## Hf₄MnC₂ (P-1)
ML-r2SCAN meta-GGA results
incompressibility: 142 GPa